Estimates from a network trained on simulations for known or invented materials (not calculations).

Calculations on the (201) surface plane of NaTa9Bi2 (space group P4/mmm) with ML-DFT (r2SCAN) yield a workfunction of 3.68 eV. Calculations on the (101) surface plane of DyTc2Sb2 (space group I4/mmm) with ML-DFT (r2SCAN) yield a workfunction of 4.39 eV. Calculations on the (123) surface of Sc8NiPt2 (space group Immm) with ML-DFT (r2SCAN) yield a workfunction of 3.50 eV. Calculations on the (100) surface of PrPdSn (space group Pnma) with ML-DFT (r2SCAN) yield a workfunction of 2.41 eV. With ML-DFT (r2SCAN), we obtain for the (112) surface plane of Ru4Be3Si (space group P4/mmm) a workfunction of 4.85 eV. With ML-r²SCAN+rVV10, we obtain for the (311) surface plane of Fe2IrPt (space group P4/mmm) a workfunction of 4.77 eV. Calculations on the (01-14) surface plane of Mg2ZrCdSnPb (space group P3m1) with ML-r²SCAN+rVV10 yield a workfunction of 4.08 eV. With ML-r²SCAN+rVV10, we obtain for the (001) surface plane of K3Sc8S12 (space group C2/m) a workfunction of 1.67 eV.